Estimates, from a fitted model

# ML-estimated energy gap [eV]; ML-estimated highest optical mode frequency [meV]
Se$_{0.85}$Te$_{0.15}$O$_{2}$: 3.72 110
Cu$_{0.04}$Ni$_{0.96}$Ga$_{2}$O$_{4}$: 3.65 92
Zr$_{0.1}$Ti$_{0.9}$S$_{3}$: 1.07 69
CsEuZnS3: 2.05 43
BaTe$_{3}$Fe$_{2}$ (Pnma): 0.05 30
Li2B1.7Y0.3S5: 3.13 110
NaSn$_{2}$P$_{3}$: 1.41 46
Hg0.04Mg0.96Be2Te3 (Cmc21): 2.89 60
Mn$_{2}$SnO$_{3.76}$S$_{0.24}$: 2.77 81
In0.74Sb0.64Ga0.26As0.36: 0.27 28
Pr4Ge(SeO)4: 1.67 71
TlAlTe2: 1.27 42
VCuTeO: 0.57 64
K$_{10}$Zn$_{4}$Ge$_{2.8}$Si$_{1.2}$S$_{17}$: 3.24 64
Sr$_{5}$ZnO$_{6}$: 4.61 60
ErInO$_{3}$ (Pnma): 4.00 78